Surrogate-model predictions for known or invented materials (not simulated directly):

Calculations on AuGa2 (I41/amd) with ML-r2SCAN yield a ρλ along the worst axis of 17.0 ×10⁻¹⁶ Ω m².

With ML-r2SCAN+U, we obtain for MnPtO4 (Cmmm) an elastic modulus c12 of 32 GPa.

Calculations on the (001) surface of monoclinic Li2AgBi3Se6 (C2/m, no. 12) with ML-r2SCAN+rVV10 yield a predicted surface band gap of 0.82 eV.

Calculations on K2MgCuC2O6F2 (Cm) with ML-r2SCAN yield a largest longitudinal piezoelectric charge coefficient of 5.4 pC/N.

Calculations on rhombohedral Ag3PuTeS3 (R3m, no. 160) with ML-r2SCAN shifted to the HSE06 gap yield a n at 589 nm of 2.75.

With ML-r2SCAN+rVV10, we obtain for monoclinic Ni2MnTe6 (C2/m, no. 12) a Fermi-level density of states of 0.433 per eV per atom.

Calculations on orthorhombic Mn3Cu5BiO13 (P2_12_12, no. 18) with ML-r2SCAN+U yield a magnetic ordering temperature in the mean-field approximation of 271 K.

Calculations on hexagonal VWSe2O2 (P-6m2, no. 187) with ML-r2SCAN yield a spontaneous magnetization of 0.064 T.

Calculations on rhombohedral Pb4SnTe5 (R-3m, no. 166) with ML-r2SCAN+rVV10 yield a ΔE to next CB of 0.10 eV.

Calculations on ScZrTiOs2Ir (P4mm) with ML-r2SCAN yield an E_coh of 7.04 eV per atom.

Calculations on rhombohedral Sr2FeNbO6 (R3, no. 146) with ML-r2SCAN+U and HSE06 yield an ionic part of the relative permittivity of 36.5.

Calculations on BiLaO3 (P21/c) with ML-r2SCAN shifted to the HSE06 gap+SOC yield an Abbe no. of 17.1.

Calculations on cubic NiMoIrSi (F-43m, no. 216) with ML-r2SCAN yield an energy of the lowest plasmon mode of 21.3 eV.

Calculations on orthorhombic CdNiCr2O8 (Cmcm, no. 63) with ML-r2SCAN+U yield a maximum ωLO(Γ) of 1024 cm-1.

With ML-r2SCAN, we obtain for AgGeTaO5 (C2/c) a density of states effective mass for electrons of 0.74 m_e.

Calculations on hexagonal Rb3Tl2F9 (P6_3/mmc, no. 194) (at 300 K) with ML-r2SCAN+rVV10 yield a phonon thermal conductivity for a grain size of 100 nm of 0.61 W m⁻¹ K⁻¹.

With ML-r2SCAN+U shifted to the HSE06 gap, we obtain for trigonal K2U(AsO4)2 (P-3, no. 147) a predicted offset of the absorption onset above the band gap of 1.462 eV.

Calculations on amorphous In57Sn29Zn14 oxide with ML-r2SCAN with HSE06's shift (remark: a learned potential made the glass; this method failed a lab check) yield a refractive index n at λ = 633 nm of 2.120.

With ML-r2SCAN, we obtain for monoclinic Tm2TiMnIr2O10 (P2/c, no. 13) (remark: 4f moments left out) an energy of the lowest non-ferromagnetic order relative to the ferromagnetic state of -11 meV per magnetic atom.

With ML-r2SCAN, we obtain for ReGe2O6 (C2/c) (at 300 K) an isochoric volumetric heat capacity of 2.31 MJ/(m³ K).

Calculations on tetragonal Fe5Os3 (I4/mcm, no. 140) with ML-r2SCAN yield a V/N of 12.8 A^3/atom.

With ML-r2SCAN, we obtain for tetragonal Ta2AgMn (I4/mmm, no. 139) a reflectance at a wavelength of 650 nm of 57.6 %.

Calculations on trigonal CaSc2CoNi9Ge (P-3m1, no. 164) with ML-r2SCAN yield a vF,rms of 2.09 ×10⁵ m/s.

Calculations on InSc2Te4 (Pnma) with ML-HSE06 yield a V/N of 31.3 A^3/atom.

Calculations on a neutral N monovacancy in trigonal Na18Zr9AsN17 (P3m1, no. 156) with ML-r2SCAN yield a change in net spin moment caused by a single vacancy of 0.007 μ_B.

With ML-r2SCAN, we obtain for trigonal Ca2H3Cl (P-3m1, no. 164) a c-axis electron effective mass of 0.72 m_e.

With ML-HSE06, we obtain for monoclinic SrBi2CuO6 (P2_1/c, no. 14) a predicted fundamental gap including spin–orbit effects of 1.00 eV.

Calculations on KNiIO6 (P-1) with ML-r2SCAN yield an intensity of the strongest IR band of 1303 km/mol.

With ML-r2SCAN+rVV10, we obtain for amorphous 48HfO2-44ZrO2-8SiO2 (mol%) (remark: a learned potential made the glass) an average distance between bonded atoms of 2.093 Å.

With ML-r2SCAN+rVV10 with HSE06 band edges, we obtain for a Ca3BN3 (110) [P4/mmm]/Cu3AsS4 (010) [Pmn2_1] junction a conduction-band edge of Ca3BN3 above that of Cu3AsS4 of 0.73 eV.

Calculations on rhombohedral EuZrCr3As5 (R3m, no. 160) with ML-r2SCAN yield an energy of the lowest non-ferromagnetic order relative to the ferromagnetic state of -29 meV per magnetic atom.

With ML-r2SCAN with HSE06 band edges, we obtain for a substitutional Te impurity at the P site in tetragonal Cd2GeSiP4 (I-4, no. 82) (in the growth that favours it most) (remark: further charges may be stable) a charge-state +1 formation energy (EF at the VB maximum) of 0.16 eV.